Estimated by a model fitted to DFT

monoclinic HfO2, one Cu atom in an interstitial position as a nearest neighbour of an extra Fe atom between lattice sites / estimated HSE06 / fixed-charge binding energy (q = +3) -0.07 eV